Estimated by a model fitted to DFT

TaN(10-10) [P-6m2]/Ba2PbO4(001) [I4/mmm] / ML-estimated r²SCAN+rVV10 (remark: this method failed a lab check: work of separation) / work of separation: 1.22 J/m²
P4132 Ta3Al2C(100) on Fm-3m CaO(100) / ML-estimated r²SCAN+rVV10 (remark: this method failed a lab check: work of separation) / work of separation: 1.6 J/m²
PdCoO2(0001) [R-3m]/AgGaS2(101) [I-42d] / ML-estimated r²SCAN+rVV10 (remark: this method failed a lab check: work of separation) / work of separation: 2.54 J/m²
TaRu(110) [P4/mmm]/Mo3Si(100) [Pm-3n] / ML-estimated r²SCAN+rVV10 / work of separation: 4.97 J/m²
Fm-3m Au(111) on Cmmm BiTi8O7(010) / ML-estimated r²SCAN+rVV10 / work of separation: 2.21 J/m²
Im-3m Na(110) on I-42d CuGaS2(110) / ML-estimated r²SCAN+rVV10 (remark: this method failed a lab check: work of separation) / work of separation: 1.11 J/m²
Ru(0001) on TiSi(210) / ML-estimated r²SCAN+rVV10 (remark: this method has passed no lab check, and failed one on pairs that react) / work of separation: 4.62 J/m²
Pm-3n V3Si(100) on Fm-3m CaSe(100) / ML-estimated r²SCAN+rVV10 (remark: this method failed a lab check: work of separation) / work of separation: 1.05 J/m²
SmRh(111) [Pm-3m]/La(0001) [P63/mmc] / ML-estimated r²SCAN+rVV10 / work of separation: 2.75 J/m²
K(110) [Im-3m]/Al(110) [Fm-3m] / ML-estimated r²SCAN+rVV10 / work of separation: 0.79 J/m²
Co(111) [Fm-3m]/GaN(111)A [F-43m] / ML-estimated r²SCAN+rVV10 (remark: this method failed a lab check: work of separation) / work of separation: 3.83 J/m²
Hf(0001) on Bi2O3(−101) / ML-estimated r²SCAN+rVV10 (remark: this method failed a lab check: a work of adhesion's change between two substrates) / work of separation: 3.01 J/m²